Estimates, from a fitted model

# ML-estimated thermal conductivity κ [W/(m K)]; ML-estimated formation energy [eV atom⁻¹]
Hg3Cr2F12 1.10, -2.20
PtBr 9.4, -0.21
Mg2.92Ag0.08Sb2 1.55, -0.47
CrMnC2 17.3, -0.08
AsMo 31.9, -0.33
BaSb2S3.6Se0.4 0.66, -0.91
YSbS2O 2.10, -1.84
La0.5Nd0.5Cu0.4Te2 0.78, -1.34
RbY(WO4)2 2.81, -2.71
LiNd(WO4)2 2.52, -2.69
K3CrFeO10 1.51, -1.34
HfCa2Bi2 2.88, -0.76
GaAs0.5N0.5 14.4, -0.40
Pt0.83Si0.93Bi1.99Te4.4Lu0.6 0.59, -0.43
LiV2Ga4 7.1, -0.25
Ge0.1MoP0.9 15.7, -0.59